Task: estimate the ML-r²SCAN+rVV10 result for monolayer WSi2N4 on IrO2(110).
Answer: energy per unit area to separate the interface into unrelaxed slabs 0.55 J m-2

Task: estimate the ML-r²SCAN+rVV10 result for cubic NaCl(100) grown on cubic Si(100), coincidence cell 4 (remark: this method failed a lab check).
Answer: W_sep 0.28 J m-2

Q: What does ML-HSE06 on a learned potential's paths give for S migration by the interstitial mechanism in As2S9 (space group I213) (path: the easiest)?
A: The E_mig is 0.65 eV.

Q: What does ML-r2SCAN give for B5ScY3 (space group P4mm, no. 99)?
A: The electron-phonon resistivity at 300 K is 39.6 uOhm cm.

Q: What does ML-r2SCAN give for As2Cu2Ge2RhTi2 (space group Pnma, no. 62)?
A: The E_form is -0.50 eV per atom.

Task: estimate the ML-HSE06 result for CrFeO5Y (space group P2_1/c, no. 14).
Answer: ε_inf 5.38

Task: estimate the ML-r²SCAN+rVV10 result for CoCuP (space group P4/nmm, no. 129).
Answer: E_form -0.29 eV per atom

Task: estimate the ML-r²SCAN+rVV10 result for a (01-15)-oriented Ga2Mg3Se6 surface (space group R-3m, no. 166).
Answer: VBM depth below vacuum 5.43 eV

Task: estimate the ML-r²SCAN+rVV10 with HSE06 band edges result for Na(110)/KBr(110).
Answer: Φ_Bn 0.94 eV

Task: estimate the ML-GW (G0W0@r²SCAN) result for MnO7PTi3 (space group Pm, no. 6).
Answer: estimated energy band gap 1.08 eV

Task: estimate the ML-r2SCAN result for the Ag host with Y solute at T = 750 K.
Answer: Gibbs free energy of grain boundary segregation -0.38 eV

Task: estimate the ML-HSE06 result for amorphous Si59Ta24Al17 oxynitride with 38% N (remark: a learned potential made the glass).
Answer: estimated band gap E_g including band-tail states 3.44 eV